Ba2CuPO in P21/m was studied in ML-r²SCAN+rVV10, where its band gap pressure coefficient equals -19 meV/GPa.

Within ML-r²SCAN shifted to the HSE06 gap, KIn(SeO3)2 in Pnma is found to have a direct absorption edge (α = 10 μm⁻¹) of 5.7 eV.